Estimated by a model fitted to DFT

Pmn21 AgCu2PS4(010) on C2/m As2Te3(001) by ML-estimated r2SCAN+rVV10 → work of separation 0.33 J/m²